* Ir₇Rh₇W₂ in P4̄2₁m: ML-DFT-r2SCAN mean interband ε″ (800–2500 nm) 79.6
* RbSc₈In₆Cu₇Re₄ in P6₃/mmc: ML-DFT-r2SCAN mean interband ε″ (800–2500 nm) 35.4
* Dy₆MgCr₃TcIr₉ in P6₃/mmc: ML-DFT-r2SCAN mean interband ε″ (800–2500 nm) 49.6
* BaNiAu11 in C2/m: ML-DFT-r2SCAN mean interband ε″ (800–2500 nm) 44.5